The ML-estimated band gap energy of CuMg(SeO4)2 (P21/c, No. 14) is usually quoted as 3.18 electron volts.

We take the ML-estimated band-gap energy of Ce4Te3.5O3.5 to be 1.1 electron volts.